This thesis concerns P4/nmm CeScBi, which has an ML-estimated lattice thermal conductivity κ_L of 4.03 W/(m K).

Product: As2SnSr
ML-estimated lattice thermal conductivity: 2.14 W m⁻¹ K⁻¹